Surrogate-model predictions for known or invented materials (not calculations):

ML-HSE06 hybrid DFT run on spinel MgY₂Se₄, N_Se (remark: further charges may be stable) finished: ε(+1/0) − E_v = 0.2 eV
ML-HSE06 + spin-orbit coupling run on GaSb₀.₄₃₇₅As₀.₅₆₂₅/Ga₀.₂₅In₀.₇₅P, coherently strained to (001)-oriented GaAs (remark: this method failed a lab check) finished: valence band offset (GaAs₀.₅₆₂₅Sb₀.₄₃₇₅ relative to In₀.₇₅Ga₀.₂₅P) = 1.0 eV
ML-r2SCAN meta-GGA run on RuGaZr₅YSr₂₄O₃₉ (P3m1) finished: predicted E_gap = 0.9 eV
ML-r2SCAN meta-GGA run on Zn₅Mg₅Rb₄As₈ (Cc) finished: total (electronic + ionic) dielectric constant = 16
ML-r2SCAN meta-GGA run on OsB2 on AlAs(110) finished: specific interfacial energy = 1.7 J m-2
ML-r2SCAN meta-GGA run on SnGa₇Mg₁₆Ag₈PS₃₁ (Cm), (111) face finished: ionization potential (IP) = 5.4 eV
ML-r²SCAN with HSE06 band edges run on ZrRh₃ contact on AlGaN₂ (101̄0) (remark: this method failed a lab check) finished: electron barrier height = 2.1 eV
ML-r²SCAN+rVV10 with HSE06 band edges run on Ni₃P (101) (I4̄)/GaN (112̄0) (P6₃mc) contact, coincidence cell 2 (remark: this method failed a lab check) finished: electron barrier height = 1.2 eV
ML-HSE06 hybrid DFT run on ScLaSr₃N₄ (Immm) finished: predicted E_gap = 1.3 eV
ML-r²SCAN+rVV10 with HSE06 band edges run on P42/mnm GeO2(110) on P63/mmc Zr2N2S(10-10) finished: valence band offset (GeO₂ relative to Zr₂N₂S) = -2.9 eV
ML-r²SCAN+rVV10 run on Ag₁₂Co₂Sb₂As₂S₁₅ (R3), (101̄1) face finished: surface energy σ = 0.5 J m-2
an ML model of a dielectric-dependent hybrid + spin-orbit coupling run on KSb₀.₇₅Ta₀.₂₅O₃/Sr₀.₅Ba₀.₅TiO₃, coherently strained to (001)-oriented KNbO₃ (remark: this method failed a lab check) finished: conduction band offset (Ba₀.₅Sr₀.₅TiO₃ relative to KTa₀.₂₅Sb₀.₇₅O₃) = 1.1 eV